Estimates, from a fitted model

# ML-estimated total thermal conductivity [W m⁻¹ K⁻¹]; ML-estimated volume per atom [Å^3]; ML-estimated Debye temperature [kelvin]; ML-estimated melting point [K]
Zr₁.₁₂Ir₀.₉₈Sb₀.₈₁As₀.₀₉: 6.5, 20.0, 290, 2100
TlAg₉Te₄.₆Se₀.₄: 0.180, 24.3, 130, 980
Rb7SbP2S10: 0.56, 30.5, 170, 900
BaNa2Ca(PO4)2: 2.04, 12.98, 460, 1600
SnMgNa₂S₄: 1.60, 23.0, 270, 1100
Pd₂AlFe: 43.7, 14.14, 300, 1600
Rh₀.₆₇S₁.₄Te₀.₆: 6.7, 19.29, 290, 1200
Sc2Se3: 2.88, 23.9, 300, 1800
LuBiLi₂F₈ (No. 88): 1.41, 12.43, 320, 1100
AgOSeY: 1.73, 18.02, 270, 1700
Al₀.₅₄B₀.₄₆N: 37.1, 8.63, 1100, 1900
TiHf₂P: 16.6, 17.96, 300, 2200
CrO7: 2.73, 14.47, 240, 300
Sn₆Cd₂Na₂Se₁₂S₃: 0.68, 26.6, 180, 910
Ge₀.₉₅Si₀.₀₅O: 3.17, 16.15, 340, 960
SiPb₃O₅: 1.39, 16.50, 230, 1100
BaSr5S6: 4.04, 28.1, 300, 2300
MgRbBi: 2.57, 35.2, 190, 1100
Cu₃NbS₁.₈₁Se₂.₁₉: 2.83, 21.4, 260, 1300
BiSbS₃: 0.79, 24.6, 200, 920
Co₄NdGe₁₂: 9.6, 16.23, 370, 1200
MnP2 (Pnnm): 14.4, 13.29, 710, 1400
SnNiNb: 6.7, 17.20, 320, 1500
ZnCsF₃: 2.01, 17.15, 270, 990
EuFe2As1.92P0.08 (I4/mmm): 2.87, 18.41, 240, 1400
Cs4CuPd2Cl10: 0.66, 30.5, 140, 700
Mo₇K₂O₂₂: 2.41, 13.99, 340, 1000
Tl₂TeO₄: 1.12, 18.25, 170, 870
CdTbNaAs₂: 2.01, 24.0, 260, 1400
Pb(HO)2: 2.25, 12.74, 190, 690
Be₀.₀₂Cd₀.₉₈Te (No. 216): 3.30, 33.0, 160, 1300
Ba₀.₈Sr₀.₂F₂: 3.14, 18.88, 300, 1500